Rough figures, taken from calculations and perturbed at random

Calculations on a complex of a substitutional Mg dopant and a substitutional O dopant (Mg(C)–O(C)) in cubic diamond (carbon) with approximate HSE06 yield a binding energy (positive if they attract) (Mg_C(-1) + O_C(0) → Mg_C–O_C(-1)) of 5.65 eV.

Calculations on Nb on Hf's site next to a vacancy of O in monoclinic HfO2 (space group P21/c) with approximate HSE06 yield a binding energy (positive if they attract) (Nb_Hf(+1) + v_O(+2) → Nb_Hf–v_O(+3)) of -0.06 eV.

Calculations on Ge on In's site next to Zn on In's site in bixbyite In2O3 (space group Ia-3) with approximate HSE06 yield a binding energy (positive if they attract) (Ge_In(+1) + Zn_In(-1) → Ge_In–Zn_In(0)) of 0.66 eV.

Calculations on a complex of La on the Hf site and Si on the Hf site (La(Hf)–Si(Hf)) in ordered Hf0.5Zr0.5O2 (space group #7) (long-range-ordered alloy) with approximate HSE06 (remark: some electrons of La_Hf–Si_Hf(-3) may be the host's own; some electrons of Si_Hf(-2) may be the host's own) yield a binding energy (positive if they attract) (La_Hf(-1) + Si_Hf(-2) → La_Hf–Si_Hf(-3)) of -0.16 eV.

Calculations on a complex of C on the S site and F on the S site (C(S)–F(S)) in molybdenite (molybdenum disulphide) (space group #194) with approximate HSE06 yield a binding energy (positive if they attract) (C_S(-1) + F_S(-1) → C_S–F_S(-2)) of 1.13 eV.

Calculations on a complex of Cl on the O site and Ge on the Al site (Cl(O)–Ge(Al)) in α-aluminum oxide with approximate HSE06 yield a binding energy (positive if they attract) (Cl_O(+1) + Ge_Al(+1) → Cl_O–Ge_Al(+2)) of -0.65 eV.

With approximate HSE06, we obtain for a complex of Be on the Ga site and Sc on the Ga site (Be(Ga)–Sc(Ga)) in GaN (gallium nitride) a binding energy (positive if they attract) (Fermi level at the conduction band's bottom) of -0.17 eV.

Calculations on Ge on Y's site next to a vacancy of Y in cubic Y2O3 (space group Ia-3) with approximate HSE06 (remark: the host may rearrange around Ge_Y–v_Y(+1)) yield a binding energy (positive if they attract) (Ge_Y(+1) + v_Y(0) → Ge_Y–v_Y(+1)) of 1.11 eV.

Calculations on Al on Si's site next to Sn on Si's site in diamond cubic Si (space group Fd-3m) with approximate HSE06 (remark: Al_Si–Sn_Si(0) may not be converged) yield a binding energy (positive if they attract) (Al_Si(-1) + Sn_Si(0) + h⁺ → Al_Si–Sn_Si(0)) of 0.29 eV.

With approximate HSE06, we obtain for a complex of Li on the Ga site and Zn on the Ga site (Li(Ga)–Zn(Ga)) in beta-gallium(III) oxide a binding energy (positive if they attract) (Li_Ga(-1) + Zn_Ga(-1) → Li_Ga–Zn_Ga(-2)) of -0.17 eV.

Calculations on a complex of Na on the Zn site and Si on the Zn site (Na(Zn)–Si(Zn)) in ZnO (zinc oxide) with approximate HSE06 (remark: a level of Na_Zn may be missing) yield a binding energy (positive if they attract) (Fermi level at the conduction band's bottom) of 1.26 eV.

Calculations on a complex of C on the P site and an In-site vacancy (C(P)–V(In)) in InP (indium phosphide) with approximate HSE06 (remark: C_P–v_In(0) can rearrange into a lower defect; C_P–v_In can rearrange into a lower defect; v_In(0) can rearrange into a lower defect; the host may rearrange around v_In(0); v_In can rearrange into a lower defect) yield a binding energy (positive if they attract) (between neutral defects) of 1.71 eV.

With approximate HSE06, we obtain for a complex of Li on the Al site and Mg on the Al site (Li(Al)–Mg(Al)) in AlN (aluminum nitride) a binding energy (positive if they attract) (between neutral defects) of 0.53 eV.

Calculations on a complex of a substitutional C dopant and a substitutional N dopant (C(Ge)–N(Ge)) in Ge (germanium) with approximate HSE06 yield a binding energy (positive if they attract) (C_Ge(0) + N_Ge(-1) → C_Ge–N_Ge(-1)) of 0.21 eV.

With approximate HSE06, we obtain for a complex of Cl on the C site and vanadium on the Si site in 4H-silicon carbide a binding energy (positive if they attract) (Cl_C(+2) + vanadium_Si(-1) → Cl_C–vanadium_Si(+1)) of 2.15 eV.

With approximate HSE06, we obtain for a complex of C on the N site and C on the N site (C(N)–C(N)) in h-boron nitride (space group #194) a binding energy (positive if they attract) (C_N(0) + C_N(0) → C_N–C_N(0)) of -0.29 eV.